Predictions of a model fitted to DFT for known or invented materials (not first-principles results):

crystal  space group  theory  result
La4Mg2TiGeO12  Cm  ML-HSE06, of the electrons alone, at long wavelengths  birefringence 0.039
BaS(AsO4)2  P-3  ML-r²SCAN+U shifted to the HSE06 gap  limiting efficiency of a 0.5-micrometre-thick solar cell based on the direct absorption spectrum 0.0 %